At the ML-r2SCAN shifted to the HSE06 gap with spin–orbit coupling level, orthorhombic Bi₂CuRhS₅ in Cmc2₁ shows a refractive index at long wavelengths of 3.82.
At the ML-r2SCAN shifted to the HSE06 gap level, triclinic SnCuO₆ in P-1 shows a refractive index at long wavelengths of 2.36.
At the ML-r2SCAN+U shifted to the HSE06 gap level, Sr6MnO8 in Fm-3m shows a refractive index at long wavelengths of 1.90.
At the ML-r2SCAN+rVV10 shifted to the HSE06 gap level, ZnCdBi8Te7Se7 in P-3m1 shows a refractive index at long wavelengths of 4.55.
According to ML-r2SCAN+rVV10 shifted to the HSE06 gap, Na9Li9Hf6Si6Rh2O36 in Imm2 has a refractive index at long wavelengths of 1.80.
According to ML-r2SCAN+U shifted to the HSE06 gap, RbTl(CO3)2 in C2/c has a refractive index at long wavelengths of 1.73.
According to ML-r2SCAN+U+rVV10 shifted to the HSE06 gap, rhombohedral RbCo₂SbBr₈ in R-3 has a refractive index at long wavelengths of 2.06.
According to ML-r2SCAN shifted to the HSE06 gap, orthorhombic Sr₂Fe₃N₃Se₂ in Pbam has a refractive index at long wavelengths of 2.84.
According to ML-r2SCAN shifted to the HSE06 gap, monoclinic Rb₃Cu₅S₄ in P2₁/c has a refractive index at long wavelengths of 2.16.
At the ML-r2SCAN shifted to the HSE06 gap level, monoclinic Sr₆Si₂P₃Cl₃O₁₆ in Cc shows a refractive index at long wavelengths of 1.67.
At the ML-r2SCAN shifted to the HSE06 gap level, triclinic Li₃YO₃ in P-1 shows a refractive index at long wavelengths of 1.75.
At the ML-r2SCAN+rVV10 shifted to the HSE06 gap level, monoclinic Cs₂ReCl₂F₄ in C2/m shows a refractive index at long wavelengths of 1.64.
At the ML-r2SCAN+U shifted to the HSE06 gap level, InPtVF6 in P-1 shows a refractive index at long wavelengths of 1.85.
At the ML-r2SCAN+rVV10 shifted to the HSE06 gap level, hexagonal CeLaF₂Br₄ in P-6m2 shows a refractive index at long wavelengths of 1.78.
At the ML-r2SCAN+U shifted to the HSE06 gap level, hexagonal Cd₅Cr₃O₁₂Cl in P6₃ shows a refractive index at long wavelengths of 2.06.
At the ML-r2SCAN shifted to the HSE06 gap with spin–orbit coupling level, triclinic C₈H₂₀I₄Cl₂O₂Pb in P-1 shows a refractive index at long wavelengths of 1.94.
At the ML-r2SCAN+rVV10 shifted to the HSE06 gap level, trigonal ZnSc₂Se₄ in P3m1 shows a refractive index at long wavelengths of 2.74.
According to ML-r2SCAN+U shifted to the HSE06 gap, triclinic SrFeSi₂O₆ in P-1 has a refractive index at long wavelengths of 1.72.
According to ML-r2SCAN+rVV10 shifted to the HSE06 gap, Pb4O2SeCl2 in C2/m has a refractive index at long wavelengths of 2.57.
According to ML-r2SCAN shifted to the HSE06 gap, La3AlS6 in Cmc21 has a refractive index at long wavelengths of 2.33.
According to ML-r2SCAN shifted to the HSE06 gap with spin–orbit coupling, hexagonal Tl₃OCl in P6₃/mmc has a refractive index at long wavelengths of 2.72.
According to ML-r2SCAN shifted to the HSE06 gap, monoclinic Sr₂CaUO₆ in P2₁/c has a refractive index at long wavelengths of 1.91.
At the ML-r2SCAN+rVV10 shifted to the HSE06 gap level, orthorhombic C₇H₁₄Cl₂O₃ in Pmn2₁ shows a refractive index at long wavelengths of 1.579.
At the ML-r2SCAN shifted to the HSE06 gap level, monoclinic ZnSn(PO₄)₂ in C2/m shows a refractive index at long wavelengths of 1.72.